Within ML-DFT (r2SCAN), a tungsten digermanide contact on gallium nitride (000-1) is found to have an interfacial energy σ of 1.85 J/m2.